Estimates, from a fitted model

For each compound: ML-estimated direct band gap [eV]; ML-estimated linear thermal expansion coefficient [10⁻⁶ K⁻¹]; ML-estimated Debye temperature θ_D [K]; ML-estimated band gap [eV]
Mo2CuBiO8 is 1.66, 10, 330, 1.53
InRbO2 is 4.08, 13, 360, 3.63
ZnTe0.8Se1.2O5 is 4.48, 18, 270, 3.83
BIn0.94Sn0.06O2 is 2.56, 15, 320, 2.51
FeSi3As3 (Cm, #8) is 0.96, 9, 450, 0.80
Cu0.82Ag0.18In5Se8 is 1.23, 9, 190, 1.10
Ge0.32Sn0.68S (Pnma) is 1.34, 14, 230, 1.28
VPS4 is 1.45, 15, 260, 1.35
Cs2AgBiI0.7Br5.3 is 2.52, 26, 130, 2.23
MnTbS3 is 1.12, 13, 310, 1.24
Si0.096Ge0.882Sn0.0154Pb0.0066 is 0.74, 6.2, 350, 0.63
Al1.02In1.96Ga1.02P3.4Ge0.6 is 2.02, 6.0, 350, 1.78
MoS3 is 1.62, 14, 280, 1.55
LiCuSbSe3 is 1.08, 16, 210, 0.93
Ta0.63Hf0.37N0.5O1.5 is 2.67, 5.3, 460, 2.21
CaSeGeO5 is 5.84, 12, 420, 4.91
SrCsSbSe4 is 2.12, 24, 150, 1.87
Fe0.9Ru0.1Sb2 is 0.12, 12, 340, 0.03
NiK2S2 is 2.27, 28, 240, 1.72
GeS0.9Se0.1 is 1.57, 14, 270, 1.55
CaBa2Te3 is 2.93, 15, 180, 3.21
Al4In5BP10 is 2.25, 5.1, 370, 2.05
AgKO2 (P3m1, #156) is 2.41, 25, 270, 1.52
La0.4Bi1.6S3 is 1.31, 15, 220, 0.88
NbAg3Se4 (P-43m) is 2.45, 14, 160, 2.06
Cr0.06Fe1.94SiO4 (Fd-3m, #227) is 2.60, 7.3, 600, 2.69
H8O2SeS2N4Cl2 is 4.51, 31, 230, 3.96
Tl2TeS2 is 1.37, 19, 130, 1.21
AgSe is 0.92, 18, 150, 0.82
GeO0.56Se0.44 is 1.74, 14, 230, 1.64